Surrogate-model predictions

Compound  Symmetry  Case  Theory  Pairing energy for Te_O (q = +6) + Y_Hf (q = -1) → (Te_O-Y_Hf) (q = +5) (isolated defects minus complex) [eV]
monoclinic HfO2  P21/c  Te on O's site next to Y on Hf's site  ML-estimated DFT-HSE06  1.71